Estimates for ideal, clean interfaces

With ML-predicted r2SCAN+rVV10, we obtain for trigonal hafnium ditelluride (0001) grown on monoclinic alumina(100) (remark: this method failed a lab check: work of separation) a work of separation of 0.29 J/m².

Calculations on body-centered cubic tungsten(111) grown on trigonal CaMg2As2(0001) with ML-predicted r2SCAN+rVV10 (remark: this method failed a lab check: work of separation) yield a work of separation of 2.9 J/m².

With ML-predicted r2SCAN+rVV10, we obtain for hexagonal palladium monotelluride (10-10) grown on tetragonal AlGaAs2(100) [zincblende (110)] (remark: this method failed a lab check: work of separation) a work of separation of 1.03 J/m².

With ML-predicted r2SCAN+rVV10, we obtain for body-centered cubic tungsten(110) grown on cubic boron phosphide (100) (remark: this method failed a lab check: work of separation) a work of separation of 4.32 J/m².

Calculations on cubic lutetium monosulfide (100) grown on tetragonal germanium dioxide (110) with ML-predicted r2SCAN+rVV10 (remark: this method failed a lab check: work of separation) yield a work of separation of 2.29 J/m².

With ML-predicted r2SCAN+rVV10, we obtain for monoclinic Pt3Si(110) grown on orthorhombic dimolybdenum carbide (010) a work of separation of 4.29 J/m².

Calculations on trigonal V6C5(0001) grown on rhombohedral bismuth telluride (0001) with ML-predicted r2SCAN+rVV10 (remark: this method failed a lab check: work of separation) yield a work of separation of 1.14 J/m².

With ML-predicted r2SCAN+rVV10, we obtain for hexagonal vanadium phosphide (10-10) grown on TiAl3-type NbGa3(101) a work of separation of 2.44 J/m².

Calculations on B1 neodymium monotelluride (100) grown on hexagonal magnesium diboride (10-11) with ML-predicted r2SCAN+rVV10 yield a work of separation of 1.44 J/m².

Calculations on tetragonal Ca4As2O(001) grown on orthorhombic Te2SO7(110) with ML-predicted r2SCAN+rVV10 yield a work of separation of 1.2 J/m².

With ML-predicted r2SCAN+rVV10, we obtain for monoclinic Pt3Si(11-1) grown on orthorhombic perovskite yttrium scandate (110) (remark: this method failed a lab check: work of separation) a work of separation of 1.96 J/m².

Calculations on tetragonal Hf5Te4(100) grown on rhombohedral lanthanum aluminate (11-20) with ML-predicted r2SCAN+rVV10 (remark: this method failed a lab check: work of separation) yield a work of separation of 0.75 J/m².

With ML-predicted r2SCAN+rVV10, we obtain for NaCl-type terbium arsenide (100) grown on rhombohedral diyttrium carbide (0001) a work of separation of 1.93 J/m².

With ML-predicted r2SCAN+rVV10, we obtain for cubic gallium arsenide (110) grown on orthorhombic bismuth sulfide (100) a work of separation of 0.44 J/m².

Calculations on inverse perovskite potassium auride oxide (110) grown on cubic germanium telluride (110) with ML-predicted r2SCAN+rVV10 yield a work of separation of 0.43 J/m².

Calculations on cubic CoGa(110) grown on cubic SrPd2(110) with ML-predicted r2SCAN+rVV10 yield a work of separation of 2.64 J/m².